crystal & theory & interface energy [J/m²] \\
\hline
triiron silicide/AlGaN$_2$ (0001) interface & ML-r2SCAN & 2.45 \\
NbGa3 on InGaAs2(110) & ML-r2SCAN & 1.09 \\